MnSr2O3 (space group P-3m1), F on O's site by ML-r²SCAN with HSE06 band edges (remark: further charges may be stable) -> (+/0) level relative to the valence band maximum 3.9 eV
rhombohedral MgCO₃ (space group R-3c, rhombohedral), Sc_Mg defect by ML-hybrid DFT (HSE06) (remark: further charges may be stable) -> (+/0) level relative to the valence band maximum 5.8 eV
orthorhombic CsSbSe₂ (space group Pbca, orthorhombic), Sb_Se defect by ML-hybrid DFT (HSE06) (remark: further charges may be stable) -> (+/0) level relative to the valence band maximum 0.6 eV
trigonal Ba₃SrTa₂O₉ (space group P-3m1, trigonal), v_O defect by ML-DD-RSH-CAM (remark: further charges may be stable) -> (+/0) level relative to the valence band maximum 5.2 eV
orthorhombic CaSc₂Te₄ (space group Cmcm, orthorhombic), N_Te defect by ML-hybrid DFT (HSE06) (remark: further charges may be stable) -> (+/0) level relative to the valence band maximum 0.0 eV
monoclinic YS₃ (space group P2₁/m, monoclinic), F_S defect by ML-DD-RSH-CAM (remark: further charges may be stable) -> (+/0) level relative to the valence band maximum 1.5 eV
monoclinic ordered ZnTe₀.₅S₀.₅ (space group Cm, monoclinic), In_Zn defect by ML-r²SCAN with HSE06 band edges (remark: further charges may be stable) -> (+/0) level relative to the valence band maximum 1.9 eV
Ag3Sn2Si3P6 (space group I-43m), S on P's site by ML-r²SCAN with HSE06 band edges (remark: further charges may be stable) -> (+/0) level relative to the valence band maximum 0.4 eV
GaSb (space group F-43m), Si on Ga's site by ML-hybrid DFT (HSE06) (remark: further charges may be stable) -> (+/0) level relative to the valence band maximum 0.9 eV
monoclinic Sb₃N₅ (space group C2/c, monoclinic), v_N defect by ML-hybrid DFT (HSE06) (remark: further charges may be stable) -> (+/0) level relative to the valence band maximum 1.5 eV
monoclinic Y₂Zn₂S₅ (space group C2/c, monoclinic), Sᵢ defect by ML-r²SCAN+rVV10 with HSE06 band edges (remark: further charges may be stable) -> (+/0) level relative to the valence band maximum 0.6 eV
orthorhombic GdGaO₃ (space group Pnma, orthorhombic), Si_Ga defect by ML-DD-RSH-CAM (remark: further charges may be stable) -> (+/0) level relative to the valence band maximum 6.8 eV